# Estimates from a network trained on simulations for known or invented materials

[ML-DFT-r2SCAN] monoclinic Y₃Sc₄Ga₂ (C2/m, #12): daylight through a 10 nm film = 30.1 %